rhombohedral Sr2In2Ni4Sn5Rh2 (space group R-3m)
functional: ML-r²SCAN+rVV10
interband ε2 (0.75 eV): 35.7

monoclinic Sc3Au2Ga4 (space group C2/m)
functional: ML-r2SCAN
interband ε2 (0.75 eV): 35.7

trigonal Mg2ScPd3 (space group P-3m1)
functional: ML-r2SCAN
interband ε2 (0.75 eV): 33.3

Y3In (space group Pm-3m)
functional: ML-r2SCAN
interband ε2 (0.75 eV): 33.5

trigonal YCaSc2P2 (space group P-3m1)
functional: ML-r2SCAN
interband ε2 (0.75 eV): 21.8

monoclinic Ta6VCu6Ni (space group P2/m)
functional: ML-r2SCAN
interband ε2 (0.75 eV): 63

tetragonal ZrNiAs2 (space group P4/nmm)
functional: ML-r2SCAN
interband ε2 (0.75 eV): 54

monoclinic Ba2Pd6MgGe (space group C2/m)
functional: ML-r2SCAN
interband ε2 (0.75 eV): 26.6

Y3ScFe3CoNi30 (space group Imma)
functional: ML-r2SCAN
interband ε2 (0.75 eV): 59

CaCo3Si2Ni7 (space group Amm2)
functional: ML-r2SCAN
interband ε2 (0.75 eV): 59

monoclinic Bi5Se5S2 (space group C2/m)
functional: ML-r²SCAN+rVV10
interband ε2 (0.75 eV): 10.9

Sn4Bi5 (space group C2/m)
functional: ML-r²SCAN+rVV10
interband ε2 (0.75 eV): 110

tetragonal BaCa2MgPt (space group P4/mmm)
functional: ML-r2SCAN
interband ε2 (0.75 eV): 26.6

tetragonal La20Sb8PN3O4 (space group I4mm)
functional: ML-r²SCAN+rVV10
interband ε2 (0.75 eV): 25.1

Sr2LaIn9 (space group P63/mmc)
functional: ML-r2SCAN
interband ε2 (0.75 eV): 74

cubic HfIrMnAg (space group F-43m)
functional: ML-r2SCAN
interband ε2 (0.75 eV): 47.8

hexagonal Ba8Co8SiPt16Au7 (space group P-6m2)
functional: ML-r2SCAN
interband ε2 (0.75 eV): 34.6

LaAgGa2 (space group Pnma)
functional: ML-r2SCAN
interband ε2 (0.75 eV): 34.5

orthorhombic Li2Ca4AlGa (space group Cmmm)
functional: ML-r2SCAN
interband ε2 (0.75 eV): 39.7

tetragonal La7Ni2Ir (space group P4/mbm)
functional: ML-r2SCAN
interband ε2 (0.75 eV): 64

rhombohedral Mg2Ag5Zn12 (space group R-3m)
functional: ML-r2SCAN
interband ε2 (0.75 eV): 85

orthorhombic Cu4CrSn (space group Cmcm)
functional: ML-r2SCAN
interband ε2 (0.75 eV): 53

Sr8HO7 (space group P-3m1)
functional: ML-r²SCAN+rVV10
interband ε2 (0.75 eV): 1.57

Sr2PtZn3Si4 (space group R3)
functional: ML-r2SCAN
interband ε2 (0.75 eV): 42.0